All values below are estimates from a machine-learned model of what the named method would give, not calculations or measurements. Some random noise has been added.

The estimated r2SCAN prediction for the interface segregation energy of substitutional Se on the Si site at the plane of contact between amorphous Hf0.5Zr0.5O1.45N0.36 and Si(001) (remark: an idealized interface; a learned potential made the glass) is -1.0 eV.
In this work, the interstitial-to-cluster binding energy for the Al_i defect trapped by a vacancy decorated with two Ga on adjacent substitutional sites in Si (Fd-3m) (remark: all defects neutral) at the estimated HSE06 level is about 4.74 eV.
The value we adopt for the estimated HSE06 neutral-pair binding energy (positive when the pair is more stable than its separate neutral parts) of substitutional P on the Sn site directly beside one Zn atom in an interstitial position in SnO2 is 1.73 eV.
Note on Fe on a host lattice site as a nearest neighbour of the Ti_i defect in silicon: defect-pair binding energy (all species neutral, positive for attraction) with estimated HSE06 is 2.42 eV.
In the case of Ge (Fd-3m) containing the Nb_i defect attached to the vacancy-dopant cluster SnV (remark: all defects neutral), the incremental interstitial binding energy from estimated HSE06 is about 2.2 eV.
The short answer is that the estimated r2SCAN dopant segregation energy (best interface site relative to the semiconductor interior, negative if the interface is preferred) for the Cu_i defect at the plane of contact between Mo3Ge and SiGe(110) (remark: an idealized interface) is -1.6 eV.
